Properties predicted by machine learning (not first-principles results).

Task: estimate the ML-r²SCAN+rVV10 result for amorphous Si0.48Al0.48Zr0.04O0.654N0.737 (remark: a learned potential made the glass).
Answer: Young's modulus 185 GPa

Task: estimate the ML-HSE06, on the structure from r²SCAN result for MgLuGaO4 (space group P4122).
Answer: electronic permittivity 3.42

Q: What does ML-r²SCAN give for TaNb6Al (space group Pm-3)?
A: The formation energy is -0.13 eV/atom.

Q: What does an ML model of a dielectric-dependent hybrid + SOC give for K0.5Ag0.5NbO3/Ba0.5Sr0.5TiO3 on CaZr0.5Ge0.5O3(001) (remark: this method failed a lab check)?
A: The hole barrier from the first layer into the second is 0.19 eV.